The following values are all machine-learning estimates of the named functional's results, rather than calculations or measurements. Some random noise has been added.

Entry for a single O interstitial added to a single NV defect in Ge: ML-DFT-HSE06 attachment energy (one extra neutral interstitial joining a neutral cluster, positive if bound) = 1.90 eV.
Estimated complex binding energy (neutral pair from neutral constituents, positive = bound) for Li on Ge's site next to interstitial C in zinc-blende SiGe (F-43m, an ordered alloy) (ML-DFT-HSE06): about 3.4 eV.
The interstitial trapping energy obtained with ML-DFT-HSE06 for the defect in germanium made by adding the Au interstitial to a single Si2V defect (remark: all defects neutral) is about 5.31 eV.
This section concerns O on Ge's site next to interstitial Pd in zinc-blende SiGe (F-43m, an ordered alloy), whose binding energy (positive if they attract) (between neutral defects) in ML-DFT-HSE06 is 1.94 eV.
Checked the ML-DFT-HSE06 attachment energy (one extra neutral interstitial joining a neutral cluster, positive if bound) for a monovacancy with two Te substituted in its first shell in diamond cubic Si (Fd-3m) after capturing the H_i defect and got 2.7 eV.
Result for Pt on Si's site next to Ta on Si's site in diamond cubic Si (Fd-3m), ML-DFT-HSE06 level, pair binding energy (neutral pair from neutral constituents, isolated defects minus complex): 1.8 eV.
For Fe on Ge's site next to interstitial Li in zinc-blende SiGe (F-43m, an ordered alloy), the binding energy E_b (energy released on pairing) for neutral defects expected from ML-DFT-HSE06 is 1.38 eV.
Within the ML-DFT-HSE06 approximation, the pair binding energy (neutral pair from neutral constituents, positive means attraction) for Cu on a lattice site adjacent to C on a lattice site in diamond-cubic germanium takes the value 0.5 eV.
Modelling the Bi–Ga complex (Bi_Si–Ga_Si) in zinc-blende SiGe (F4̄3m, ordered alloy) with ML-DFT-HSE06, one finds that the binding energy of the complex for neutral defects (energy cost of separating the pair) is 1.4 eV.
